Provenance: each value below was estimated by a machine-learned model emulating the named method, and none was calculated or measured. Some random noise has been added.

The ML-estimated r2SCAN value of the segregation energy for a single C atom replacing Si located at the SiGe(001)/LaCu2 (relaxed from COD 1524225) boundary (remark: an idealized interface) is -1.5 eV.
We consider the ZrCu5/Si(111) interface with the Cr interstitial (remark: an idealized interface), for which the ML-estimated r2SCAN solute segregation energy (energy with the dopant at its preferred interface site less that with it in the semiconductor) is -1.6 eV.
Going by ML-estimated r2SCAN, the segregation energy (negative when the best interface site is more stable than a site inside the semiconductor) for the Sc_i defect at the Ge(001) face beneath a layer of V5Si3 (remark: an idealized interface) should be about -2.74 eV.
Here the interface segregation energy (referenced to the dopant inside the semiconductor, negative if the best interface site attracts it) for the ScAl3/SiGe(001) interface with Se occupying one Si site (remark: an idealized interface) is given by ML-estimated r2SCAN as -2.5 eV.
In the case of an extra S atom between lattice sites at the interface of Si(111) with an overlayer of Yb3Ge5 (remark: an idealized interface), the segregation energy (negative when the best interface site is more stable than a site inside the semiconductor) from ML-estimated r2SCAN is -1.5 eV.
Our ML-estimated r2SCAN estimate of the segregation energy (minimum dopant energy over interface sites minus its energy within the semiconductor) for interstitial Au at the junction of LaGe and SiGe(110) (remark: an idealized interface) is -2.8 eV.
With ML-estimated r2SCAN, the interface segregation energy for FeGe on Ge(001) with one Ni atom in an interstitial position at the interface (remark: an idealized interface) is -1.68 eV.
At the ML-estimated r2SCAN level, the interface segregation energy (referenced to the dopant inside the semiconductor, negative if the best interface site attracts it) for In at a site normally held by Si at the interface of Ti2In5 on Si(001) (remark: an idealized interface) is -1.7 eV.
The ML-estimated r2SCAN bulk-to-interface segregation energy for an interstitial Cl atom at the Nb4N5 (relaxed from COD 1539323)/Si(001) interface (remark: an idealized interface) is -3.69 eV.
The short answer is that the ML-estimated r2SCAN solute segregation energy (energy with the dopant at its preferred interface site less that with it in the semiconductor) for S substituting for Ge at the Ge(001) face beneath a layer of GdSi (FeB type) (remark: an idealized interface) is -7.2 eV.
